Estimates for ideal, clean interfaces

R-3m Bi3Se4(0001) on R-3m KDyS2(10-11)
functional: ML-predicted r²SCAN+rVV10
remark: this method failed a lab check: work of separation
ideal work of separation (W_sep): 0.4 J/m^2

Cmce Ga(001) on P63/mmc SrAgP(0001)
functional: ML-predicted r²SCAN+rVV10
remark: this method failed a lab check: work of separation
ideal work of separation (W_sep): 1.3 J/m^2

P63/mmc NbSe2(0001)/Cmcm YSi(001)
functional: ML-predicted r²SCAN+rVV10
ideal work of separation (W_sep): 1.4 J/m^2

Fm-3m Pt(100)/I4/mcm SrS2(112)
functional: ML-predicted r²SCAN+rVV10
remark: this method failed a lab check: work of separation
ideal work of separation (W_sep): 2.1 J/m^2

Ag(001) deposited on Pd-ended PdCoO2(0001)
functional: ML-predicted r²SCAN+rVV10
remark: this method has passed no lab check, and failed one on pairs that react
separation work: 3.2 J/m^2

Pnma Ni2Ge(100)/Pnma TiSi(110)
functional: ML-predicted r²SCAN+rVV10
ideal work of separation (W_sep): 3.1 J/m^2

Pm-3m CsPbCl3(100) on Pm-3m TlCl(110)
functional: ML-predicted r²SCAN+rVV10
ideal work of separation (W_sep): 0.4 J/m^2

Fd-3m Ti2C(100)/Pnma TiB(001)
functional: ML-predicted r²SCAN+rVV10
ideal work of separation (W_sep): 6.2 J/m^2

R-3m MgB9N(0001) on Fm-3m Be2C(111)
functional: ML-predicted r²SCAN+rVV10
ideal work of separation (W_sep): 0.8 J/m^2

P6/mmm ThIr5(0001)/Fm-3m BaO(100)
functional: ML-predicted r²SCAN+rVV10
remark: this method failed a lab check: work of separation
ideal work of separation (W_sep): 1.5 J/m^2

P4/nmm LaCuOS(102) on I-42d CuInSe2(110)
functional: ML-predicted r²SCAN+rVV10
ideal work of separation (W_sep): 0.8 J/m^2

P63/mmc PdTe(10-10) on Pnma Sb2Se3(100)
functional: ML-predicted r²SCAN+rVV10
remark: this method failed a lab check: work of separation
ideal work of separation (W_sep): 0.4 J/m^2

C2/m TaTe2(20-1)/C2/c Cu6Sn5(100)
functional: ML-predicted r²SCAN+rVV10
ideal work of separation (W_sep): 0.7 J/m^2

P42/mnm RuO2(110) on C2/m Ni3Sn4(001)
functional: ML-predicted r²SCAN+rVV10
ideal work of separation (W_sep): 2 J/m^2

P63/mmc Mg(10-11)/Pm-3m BaMoO3(111)
functional: ML-predicted r²SCAN+rVV10
ideal work of separation (W_sep): 1.6 J/m^2

Pnnm CrB4(100)/R-3m YOF(0001)
functional: ML-predicted r²SCAN+rVV10
remark: this method failed a lab check: work of separation
ideal work of separation (W_sep): 1.1 J/m^2

Pnma NiSi(011) on I4/mmm Ba2HfS4(001)
functional: ML-predicted r²SCAN+rVV10
remark: this method failed a lab check: work of separation
ideal work of separation (W_sep): 1.2 J/m^2

P4/nmm NdOCl(001) on Fm-3m LiF(100)
functional: ML-predicted r²SCAN+rVV10
ideal work of separation (W_sep): 0.2 J/m^2

Im-3m W(110)/P-6m2 WC(11-20)
functional: ML-predicted r²SCAN+rVV10
ideal work of separation (W_sep): 5.5 J/m^2

Cu(111) on TiO2(001) (anatase structure)
functional: ML-predicted r²SCAN+rVV10
remark: this method failed a lab check: a work of adhesion's change between two substrates
separation work: 1.1 J/m^2

Pm-3m Sc3InN(100) on R-3m Sb2Te3(0001)
functional: ML-predicted r²SCAN+rVV10
remark: this method failed a lab check: work of separation
ideal work of separation (W_sep): 2 J/m^2

Fm-3m K2PtCl6(110)/Fm-3m SrF2(110)
functional: ML-predicted r²SCAN+rVV10
ideal work of separation (W_sep): 0.2 J/m^2

P63/mmc NiAs(10-11) on Immm V3B4(112)
functional: ML-predicted r²SCAN+rVV10
ideal work of separation (W_sep): 3.1 J/m^2

I4/m Ti4O5(001)/P63/mmc Zn(0001)
functional: ML-predicted r²SCAN+rVV10
ideal work of separation (W_sep): 1.3 J/m^2

Fm-3m Al(100) on Pnnm In4Se3(010)
functional: ML-predicted r²SCAN+rVV10
remark: this method failed a lab check: work of separation
ideal work of separation (W_sep): 0.5 J/m^2

P63/mmc Ti2AlN(0001)/Fm-3m Co2MnGe(111)
functional: ML-predicted r²SCAN+rVV10
ideal work of separation (W_sep): 5.2 J/m^2

Im-3m V(110)/P63/mmc K3Sb(0001)
functional: ML-predicted r²SCAN+rVV10
remark: this method failed a lab check: work of separation
ideal work of separation (W_sep): 0.9 J/m^2

I4/mcm Zr2Ni(110)/P6/mmm ScB2(10-11)
functional: ML-predicted r²SCAN+rVV10
ideal work of separation (W_sep): 3.6 J/m^2

P63/mmc Ti(0001)/P-3m1 TiS2(0001)
functional: ML-predicted r²SCAN+rVV10
remark: this method failed a lab check: work of separation
ideal work of separation (W_sep): 3.3 J/m^2

Li(110) deposited on ZnTiO3(10−14)
functional: ML-predicted r²SCAN+rVV10
remark: this method failed a lab check: a work of adhesion's change between two substrates
separation work: 1.9 J/m^2

Fm-3m LiCl(100)/Pcca BiGaO3(001)
functional: ML-predicted r²SCAN+rVV10
ideal work of separation (W_sep): 0.5 J/m^2

Pm-3n Mo3Si(100)/C2/c BiVO4(010)
functional: ML-predicted r²SCAN+rVV10
remark: this method failed a lab check: work of separation
ideal work of separation (W_sep): 1.9 J/m^2